Estimated by a model fitted to DFT

With ML-predicted HSE06, we obtain for B on C's site next to N on Si's site in 4H-SiC a binding energy when E_F lies at the conduction band's bottom of 0.74 eV.
Calculations on an O vacancy beside substitutional Be on the Hf sublattice in ferroelectric orthorhombic HfO2 with ML-predicted HSE06 yield a binding energy (positive if they attract) (between neutral defects) of 7.03 eV.
With estimated HSE06, we obtain for the +3 state of interstitially diffusing Ti in zinc-blende CdTe a migration barrier of 1.24 eV.
Calculations on a complex of an interstitial Fe atom and Be substituting for C at nearest-neighbour separation in cubic diamond (C) with estimated HSE06 yield a binding energy (positive if they attract) (Be_C(-1) + Fe_i(+1) → Be_C–Fe_i(0)) of 4.21 eV.
With surrogate HSE06, we obtain for substitutional Au on the Si site with the Be-on-Si substitution as its nearest neighbour in diamond cubic Si (Fd-3m) (remark: shallow levels aren't counted) a (0/-1) level measured from the valence band maximum of 0.33 eV.
Calculations on a complex of an extra, interstitial fluorine atom and a lithium interstitial in hexagonal La2O3 with ML-estimated HSE06 (remark: shallow levels aren't counted) yield a thermodynamic charge transition level (+1/0) from the valence band of 0.84 eV.
With ML-HSE06, we obtain for N on O's site next to interstitial Cu in orthorhombic Si2N2O a binding energy (positive if they attract) (N_O(0) + Cu_i(+1) → N_O–Cu_i(+1)) of 1.22 eV.
Calculations on tellurium substituting for arsenic paired with a Zr_Ga substitution in zinc-blende GaAs with ML-estimated HSE06 yield a pair binding energy for a Fermi level at the valence band's top of -0.34 eV.